LaRhAl4 (Cmcm) by ML-DFT-r2SCAN => modulus of rigidity 54 GPa
Li2MnGa2Si2Mo (R32) by ML-DFT-r2SCAN => modulus of rigidity 72 GPa
CaSrFe2Ti2(PO4)6 (R3) by ML-r2SCAN+U => modulus of rigidity 53 GPa
Al2Ag4Te12P4Se (P21/c) by ML-r2SCAN+rVV10 => modulus of rigidity 11 GPa
Ca2ScSn6 (P6/mmm) by ML-DFT-r2SCAN => modulus of rigidity 16 GPa
FeTh2O5 (C2/c) by ML-DFT-r2SCAN => modulus of rigidity 56 GPa
Na3Be3Sb2P (P63/mmc) by ML-r2SCAN+rVV10 => modulus of rigidity 34 GPa
SrSm2YCuTe5S (R-3m) by ML-r2SCAN+rVV10 => modulus of rigidity 24 GPa
NaErInH2N3 (R-3m) by ML-DFT-r2SCAN => modulus of rigidity 38 GPa
BaMgSmInTe4 (F222) by ML-DFT-r2SCAN => modulus of rigidity 17 GPa
BiGaO3 (R3c) by ML-DFT-r2SCAN => modulus of rigidity 45 GPa
LiMgB13C (Ima2) by ML-DFT-r2SCAN => modulus of rigidity 181 GPa